Estimated by a model fitted to DFT

hexagonal Sc5Ge3 (0001) covered by α-Ti3AlC2 (0001)
functional: estimated r2SCAN+rVV10
work of separation: 3.41 J/m²

P213 CoSi(111) on C2/m Gd3BiO3(20-1)
functional: estimated r2SCAN+rVV10
remark: this method failed a lab check: work of separation
work of separation: 2.41 J/m²

tetragonal CuAu (110) covered by tetragonal titanium hydride (101)
functional: estimated r2SCAN+rVV10
work of separation: 2.15 J/m²

Fm-3m Cu(111) on P63/mmc BaAgP(11-20)
functional: estimated r2SCAN+rVV10
remark: this method failed a lab check: work of separation
work of separation: 1.85 J/m²

rhombohedral MgAl2Se4 (0001) covered by tetragonal dihafnium silicide (001)
functional: estimated r2SCAN+rVV10
remark: this method failed a lab check: work of separation
work of separation: 0.93 J/m²

trigonal CaMg2Sb2 (10-11) covered by cubic germanium (111)
functional: estimated r2SCAN+rVV10
work of separation: 0.95 J/m²

Fd-3m LiGa(111) on Im-3m Mo(110)
functional: estimated r2SCAN+rVV10
work of separation: 2.75 J/m²

bct indium (001) covered by hexagonal strontium (10-11)
functional: estimated r2SCAN+rVV10
work of separation: 1.41 J/m²